Machine-learning estimates, not calculations

We ran ML-r2SCAN+rVV10 on the Pbcn FeAl3Si2(110)/Pm-3m Ni3Si(111) interface and found that its work of separation is 3.6 J/m².